# Neural-network predictions for possibly hypothetical materials

- triclinic CaVO3 in No. 2: ML-r2SCAN+U shifted to the HSE06 gap efficiency of an ideal solar cell 0.5 μm thick by direct absorption 4.1 %